These calculated values have been blurred a little, so none is exact

Compound; Space group; System; Method; Remark; Result
magnesium monoxide; No. 225; vacancy-mediated In diffusion on the Mg sublattice, rock-salt, singly negative; approximate r²SCAN; -; 3D migration energy barrier Em 2.17 eV
beryllium monoxide; No. 186; Si(i) migration, wurtzite, net charge 0; approximate r²SCAN; The test that the top is a first-order saddle didn't settle; migration barrier within the (0 0 1) plane 0.27 eV
zinc monoxide; No. 186; Mo(i) migration, wurtzite, net charge +4, unpaired electrons: 2; approximate r²SCAN; In r2SCAN a form with the displaced host atom further from the guest, or the host further rearranged, lies up to 0.8 eV below the lowest compact form; migration barrier within the (0 0 1) plane 1.19 eV
scandium(III) oxide; No. 206; Cu(i) migration, bixbyite, doubly positive, unpaired electrons: 1; approximate r²SCAN; -; 3D migration energy barrier Em 0.63 eV
yttrium(III) fluoride; No. 62; vacancy-mediated O diffusion on the F sublattice, orthorhombic, net charge 0; approximate r²SCAN; -; 3D migration energy barrier Em 0.87 eV
boron monoarsenide; No. 216; Br(i) migration, zinc-blende, singly negative; approximate r²SCAN; -; 3D migration energy barrier Em 0.62 eV
SiC; F-43m; Co migration by the interstitial mechanism, 3C, charge 0, unpaired electrons: 1; approximate r²SCAN; -; 3D migration energy barrier Em 2.75 eV
aluminium arsenide; No. 216; Ga(i) migration, zinc-blende, singly positive; approximate r²SCAN; -; 3D migration energy barrier Em 2.05 eV
lanthanum aluminum oxide; No. 167; In(i) migration, rhombohedral, singly positive; approximate HSE06; r2SCAN's barrier changed by -0.31 eV from the smaller supercell to the larger, so it may not be converged in the cell's size; migration barrier within the (0 0 1) plane 1.02 eV
hafnium zirconate; No. 7; Pt(i) migration, ordered ferroelectric, net charge 0; approximate r²SCAN; -; [1 0 0] migration barrier 0.49 eV
zirconium(III) nitride; No. 225; vacancy-mediated Ag diffusion on the Zr sublattice, rock-salt; approximate r²SCAN; -; 3D migration energy barrier Em 3.26 eV
aluminium oxide; No. 12; vacancy-mediated F diffusion on the O sublattice, θ-phase, triply positive; approximate HSE06; The guest and the vacancy have formal charges of one sign, so they may repel, and be kept together only by the definition; [0 1 0] migration barrier 1.69 eV
lithium metatantalate; No. 161; Ni(i) migration, rhombohedral, doubly positive, unpaired electrons: 2; approximate HSE06; -; migration barrier within the (0 0 1) plane 1.54 eV
germanium; No. 227; vacancy-mediated B diffusion on the Ge sublattice, diamond-cubic, doubly negative, unpaired electrons: 1; approximate r²SCAN; "The search reached its limit of time before it had tried every likely hop, so a lower path is likelier than usual; At the lowest form or the saddle a carrier is only weakly bound, and spreads over much of the supercell"; 3D migration energy barrier Em 1.69 eV
La2O3; P-3m1; S migration by the interstitial mechanism, hexagonal, charge +2; approximate HSE06; -; migration barrier within the (0 0 1) plane 1.33 eV
nickel monosilicide; No. 62; O(i) migration, orthorhombic; approximate r²SCAN; -; [0 1 0] migration barrier 0.4 eV
tin(IV) oxide; No. 136; Sb(i) migration, rutile, net charge +5; approximate r²SCAN; In r2SCAN a form with the displaced host atom further from the guest, or the host further rearranged, lies up to 0.4 eV below the lowest compact form; [0 0 1] migration barrier 1.75 eV
hafnium dioxide; No. 14; Ag(i) migration, monoclinic, singly positive; approximate r²SCAN; -; 3D migration energy barrier Em 2.8 eV